Estimated by a model fitted to DFT

{"formula": "silicon", "case": "Co_i-N_i pair", "xc": "ML-predicted hybrid DFT (HSE06)", "Eb (neutral pair from neutral constituents, isolated defects minus complex) [eV]": 1.79}